ML estimates (not simulated directly)

[ML-r²SCAN+rVV10 with HSE06 band edges] Na4OI2 (001) with an Al (110) overlayer, lattice match 2 (remark: this method failed a lab check): Schottky barrier to the conduction band = 1.80 eV
[ML-r²SCAN+rVV10 with HSE06 band edges] Pm-3m TbMg(110) on I41/a CaMoO4(001) (remark: this method failed a lab check; 4f levels left out): Schottky barrier to the conduction band = 0.36 eV
[ML-r²SCAN+rVV10 with HSE06 band edges] P63/mmc CrSb(10-10) on P-3m1 Mg3Sb2(0001) (remark: this method failed a lab check): Schottky barrier to the conduction band = 0.33 eV
[ML-r²SCAN+rVV10 with HSE06 band edges] RuS2 (100) with a TaSi2 (10-10) overlayer (remark: this method failed a lab check): Schottky barrier to the conduction band = 0.18 eV
[ML-r²SCAN+rVV10 with HSE06 band edges] Ag2O (110) with a BaAg5 (0001) overlayer (remark: this method failed a lab check): Schottky barrier to the conduction band = 0.06 eV
[ML-r²SCAN+rVV10 with HSE06 band edges] AlInN2 (010) [wurtzite (10-10)] with a Ru4Si3 (001) overlayer (remark: this method failed a lab check): Schottky barrier to the conduction band = 0.53 eV
[ML-r²SCAN+rVV10 with HSE06 band edges] TiS2 (0001) with a Ru5Si3 (110) overlayer (remark: this method failed a lab check): Schottky barrier to the conduction band = 0.20 eV
[ML-r²SCAN+rVV10 with HSE06 band edges] MgAl2O4 (100) with a Co2Si (100) overlayer, lattice match 2 (remark: this method failed a lab check): Schottky barrier to the conduction band = 3.43 eV
[ML-r²SCAN+rVV10 with HSE06 band edges] hexagonal BN (0001) with a ScB2 (10-11) overlayer (remark: this method failed a lab check): Schottky barrier to the conduction band = 2.23 eV
[ML-r²SCAN+rVV10 with HSE06 band edges] Sr2ZnN2 (110) with a Nb4AlC3 (0001) overlayer (remark: this method failed a lab check): Schottky barrier to the conduction band = 0.05 eV
[ML-r²SCAN+rVV10 with HSE06 band edges] BaSnF6 (11-20) with an Ag2F (01-11) overlayer (remark: this method failed a lab check): Schottky barrier to the conduction band = 1.37 eV
[ML-r²SCAN+rVV10 with HSE06 band edges] Ba2TiSi2O8 (100) with a HfB2 (0001) overlayer (remark: this method failed a lab check): Schottky barrier to the conduction band = 1.24 eV
[ML-r²SCAN+rVV10 with HSE06 band edges] InP (110) with a ScPt3 (110) overlayer (remark: this method failed a lab check): Schottky barrier to the conduction band = 0.45 eV
[ML-r²SCAN+rVV10 with HSE06 band edges] SiC (110) [F-43m] with a NbRh3 (100) overlayer (remark: this method failed a lab check): Schottky barrier to the conduction band = 0.76 eV
[ML-r²SCAN+rVV10 with HSE06 band edges] AlP (110) with a V3B2 (100) overlayer (remark: this method failed a lab check): Schottky barrier to the conduction band = 0.71 eV
[ML-r²SCAN+rVV10 with HSE06 band edges] Sb2S3 (100) with a LaS (100) overlayer (remark: this method failed a lab check): Schottky barrier to the conduction band = 0.19 eV
[ML-r²SCAN+rVV10 with HSE06 band edges] BaS (100) with a Pd4S (110) overlayer, lattice match 2 (remark: this method failed a lab check): Schottky barrier to the conduction band = 1.12 eV
[ML-r²SCAN+rVV10 with HSE06 band edges] I4/m Ti5Se4(100) on P-62m CaAgAs(10-10) (remark: this method failed a lab check): Schottky barrier to the conduction band = 0.18 eV
[ML-r²SCAN+rVV10 with HSE06 band edges] Sr3SiO (100) with a body-centered cubic W (100) overlayer (remark: this method failed a lab check): Schottky barrier to the conduction band = 0.49 eV
[ML-r²SCAN+rVV10 with HSE06 band edges] InGaAs2 (100) [zincblende (110)] with an ErMg (110) overlayer (remark: this method failed a lab check; 4f levels left out): Schottky barrier to the conduction band = -0.12 eV
[ML-r²SCAN+rVV10 with HSE06 band edges] P-3m1 PtTe2(0001) on P42/mnm SnO2(100) (remark: this method failed a lab check): Schottky barrier to the conduction band = -0.35 eV
[ML-r²SCAN+rVV10 with HSE06 band edges] KSmS2 (0001) with a TaS2 (0001) overlayer (remark: this method failed a lab check; 4f levels left out): Schottky barrier to the conduction band = 2.89 eV
[ML-r²SCAN+rVV10 with HSE06 band edges] V2Se9 (110) with a CoPt (001) overlayer (remark: this method failed a lab check): Schottky barrier to the conduction band = 0.86 eV
[ML-r²SCAN+rVV10 with HSE06 band edges] AgLaOS (102) with a Ta2B (001) overlayer (remark: this method failed a lab check): Schottky barrier to the conduction band = 0.28 eV